Learned estimates of DFT results for real and hypothetical materials (not calculations):

[ML-HSE06] Ru₂Br₅ (P2₁/m, No. 11): predicted band-gap energy = 0.7 eV
[ML-HSE06 with spin-orbit coupling] Mg6HgSb2P4 (Pmc21): predicted band-gap energy = 0.8 eV
[ML-G0W0 with spin-orbit coupling] Rb₂Cd₂O₃ (C2/m, No. 12): predicted band-gap energy = 2.3 eV
[ML-HSE06] K2YAt5 (Pnma): predicted band-gap energy = 3.4 eV